Estimated by a model fitted to DFT

With estimated HSE06, we obtain for an Ag atom occupying a Zr site next to interstitial Cr in monoclinic ZrO2 (remark: shallow levels aren't counted) a transition level above valence band (+1/0) of 1.26 eV.
Calculations on the 1NN complex of C on the N sublattice with As substituting for N in wurtzite AlN with ML-estimated HSE06 (remark: shallow levels aren't counted) yield a position of the +2/+1 level above the VBM of 1.09 eV.
Calculations on Se on O's site next to interstitial Co in MgO (Fm-3m) with ML-predicted HSE06 (remark: shallow levels aren't counted) yield a ε(+2/+1) above the valence band maximum of 3.08 eV.
With ML-HSE06, we obtain for an O atom occupying a N site paired with Sc at a B site in h-BN (P63/mmc) (remark: shallow levels aren't counted) a transition level above valence band (0/-1) of 5 eV.
With estimated HSE06, we obtain for a beryllium atom occupying a silicon site paired with a Sn_Si substitution in diamond cubic Si (Fd-3m) (remark: shallow levels aren't counted) a location of ε(0/-1) above the valence band edge of 0.1 eV.
Calculations on an extra F atom between lattice sites in the first coordination shell of an interstitial Fe atom in 3C-SiC (F-43m) with ML-predicted HSE06 (remark: shallow levels aren't counted) yield a transition level above valence band (+2/+1) of 0.5 eV.
Calculations on B on Ga's site next to interstitial Be in zinc-blende GaAs with ML-predicted HSE06 (remark: shallow levels aren't counted) yield a location of ε(+2/0) above the valence band edge of 0.78 eV.
Calculations on interstitial Cr next to interstitial N in wurtzite GaN (P63mc) with ML-predicted HSE06 (remark: shallow levels aren't counted) yield a +2/+1 ionization level above the VBM of 1.3 eV.
With ML-HSE06, we obtain for La on Si's site next to a vacancy of Si in HfSiO4 (I41/amd) (remark: shallow levels aren't counted) a transition level above valence band (-2/-3) of 3.57 eV.
Calculations on the Zr_Hf-Mn_i pair in monoclinic HfO2 with surrogate HSE06 (remark: shallow levels aren't counted) yield a transition level for 0/-1 relative to the VBM of 4.39 eV.
Calculations on a Zn_Mo substitution paired with a Be atom at an interstitial site in bulk 2H-MoS2 with ML-predicted HSE06 (remark: shallow levels aren't counted) yield a 0/-1 level relative to the VBM of 0.72 eV.
Calculations on a N interstitial paired with a vanadium interstitial in ceria (CeO2) (No. 225) with estimated HSE06 (remark: shallow levels aren't counted) yield a transition level above valence band (+2/+1) of 2.64 eV.